# Properties predicted by machine learning for known or invented materials (not simulated directly)

ML-r²SCAN with HSE06 band edges gives LaGe/4H-SiC(0001) (remark: this method failed a lab check) an n-SBH of 1.0 eV.
ML-DD-r²SCANH with spin-orbit coupling gives Cu2ZnHfSe2S2 (C2) a predicted E_gap of 2.4 eV.
ML-hybrid DFT (HSE06) gives rhombohedral BaCdSiSe4 (R3, No. 146) a predicted E_gap of 3.1 eV.
ML-r²SCAN+U predicts that orthorhombic NiTeO(PO4)2 (Pnma, No. 62) has an E_form of -1.8 eV/atom.